Estimated by a model fitted to DFT

crystal, theory, remark, result
Fd-3m YRh2(111) on Pm-3m TmTl(111), ML-estimated r2SCAN+rVV10, -, ideal work of separation (W_sep) 3.5 J/m²
Fm-3m BaTe(100) on Pm-3m CsPbCl3(100), ML-estimated r2SCAN+rVV10, -, ideal work of separation (W_sep) 0.5 J/m²
Pd7Se2(001) [P2_1/c]/Ca2GeO4(010) [Pnma], ML-estimated r2SCAN+rVV10, this method failed a lab check: work of separation, ideal work of separation (W_sep) 1.2 J/m²
I4/mmm TiGa3(112) on I4/mcm Zr2Si(101), ML-estimated r2SCAN+rVV10, -, ideal work of separation (W_sep) 3.2 J/m²
IrO2(100) [P4_2/mnm]/Ta(100) [Im-3m], ML-estimated r2SCAN+rVV10, -, ideal work of separation (W_sep) 5.5 J/m²
Cu(111) [Fm-3m]/RhTe(10-11) [P6_3/mmc], ML-estimated r2SCAN+rVV10, -, ideal work of separation (W_sep) 2.3 J/m²
V(110)/berlinite-structured GaPO4(01−12) interface, ML-estimated r2SCAN+rVV10, this method failed a lab check: a work of adhesion's change between two substrates, separation work 2.4 J/m²
Fm-3m ZrN(100) on C2/m In2Ge2O7(010), ML-estimated r2SCAN+rVV10, this method failed a lab check: work of separation, ideal work of separation (W_sep) 2.2 J/m²
Pm-3m ZrRh3(110) on Ia-3 La2O3(110), ML-estimated r2SCAN+rVV10, this method failed a lab check: work of separation, ideal work of separation (W_sep) 2.3 J/m²
Au(111)/HfO2(001) (tetragonal zirconia type) interface, ML-estimated r2SCAN+rVV10, this method failed a lab check: a work of adhesion's change between two substrates, separation work 0.6 J/m²
ZrO2(001) [P4_2/nmc]/BN(100) [F-43m], ML-estimated r2SCAN+rVV10, -, ideal work of separation (W_sep) 4.4 J/m²
TmAu(100) [Pm-3m]/NdSF(001) [P4/nmm], ML-estimated r2SCAN+rVV10, this method failed a lab check: work of separation, ideal work of separation (W_sep) 2 J/m²
Os(0001) on TiO2-ended BaTiO3(001) (cubic perovskite structure), ML-estimated r2SCAN+rVV10, this method failed a lab check: a work of adhesion's change between two substrates, separation work 2.1 J/m²
Ag(110) [Fm-3m]/TaNi3(100) [Pmmn], ML-estimated r2SCAN+rVV10, -, ideal work of separation (W_sep) 2.8 J/m²
Fe(110)/orthorhombic perovskite-structured LaInO3(001) interface, ML-estimated r2SCAN+rVV10, this method failed a lab check: a work of adhesion's change between two substrates, separation work 2.2 J/m²
P4/mmm CuAu(110) on R-3m KSmS2(0001), ML-estimated r2SCAN+rVV10, this method failed a lab check: work of separation, ideal work of separation (W_sep) 0.4 J/m²
Rh(001)/cubic perovskite-structured SrVO3(110) interface, ML-estimated r2SCAN+rVV10, "this method has passed no lab check, and failed one on pairs that react", separation work 1.8 J/m²
TiTc(100) [Pm-3m]/YGa2(0001) [P6/mmm], ML-estimated r2SCAN+rVV10, -, ideal work of separation (W_sep) 3.6 J/m²
Rb2SnCl6(100) [Fm-3m]/CrSBr(001) [Pmmn], ML-estimated r2SCAN+rVV10, -, ideal work of separation (W_sep) 0.2 J/m²
Im-3m W(110) on Cmcm NbB(001), ML-estimated r2SCAN+rVV10, -, ideal work of separation (W_sep) 5.3 J/m²
I4/mmm Ca4As2O(001) on P-3m1 SnSe2(0001), ML-estimated r2SCAN+rVV10, -, ideal work of separation (W_sep) 0.7 J/m²
Cr(110) [Im-3m]/K2PtS2(011) [Immm], ML-estimated r2SCAN+rVV10, this method failed a lab check: work of separation, ideal work of separation (W_sep) 1.3 J/m²
CoAl(110) [Pm-3m]/YCuS2(001) [Pnma], ML-estimated r2SCAN+rVV10, this method failed a lab check: work of separation, ideal work of separation (W_sep) 0.9 J/m²
Au(001)/rhombohedral perovskite-structured LaAlO3(10−14) interface, ML-estimated r2SCAN+rVV10, this method failed a lab check: a work of adhesion's change between two substrates, separation work 0.9 J/m²